Machine-learning estimates for known or invented materials (not calculations):

AgAlTe2 (110) on InP (110); ML-r2SCAN+rVV10 with HSE06 band edges; valence offset (film less substrate): 0.15 eV
SrCaF4 (Fm-3m); ML-r²SCAN; electronic permittivity: 2.15
amorphous Al58Ta42 oxynitride with 29% N; ML-r²SCAN (remark: a learned potential made the glass); formation energy: -2.41 eV/atom
PrSiTe (Cmcm); ML-r2SCAN+rVV10, quasi-harmonic to first order; mean linear thermal expansion at 300 K by r2SCAN: 12.1 10⁻⁶/K
non-crystalline Ti0.66Si0.23Hf0.11O2; ML-r2SCAN with HSE06's shift (remark: a learned potential made the glass; this method failed a lab check); estimated Tauc gap: 4.22 eV
Sr3Ga3Ge2TaO14 (P321); ML-r²SCAN; electronic permittivity: 3.38
YICl2 (C2/m), temperature: 300; ML-r2SCAN+rVV10; mean lattice thermal conductivity with one isotope of each element at 300 K by the Boltzmann equation in r2SCAN: 1.12 W/(m K)
(010) WFeO4 surface (P2/c); ML-r2SCAN+U; surface energy: 0.57 J/m2
LaTi11Al3Si2Ni2Rh6 (P4mm); ML-r²SCAN; shear modulus: 72 GPa
(01-15) Ru3FeSi surface (R3m); ML-r²SCAN; surface energy: 2.32 J/m2
Au7Sn14Ni11Zn18 (P4/mmm); ML-r²SCAN; formation energy: -0.16 eV/atom
Sc (Fm-3m), dilute Se solute; ML-r²SCAN; heat of solution from its element: -2.16 eV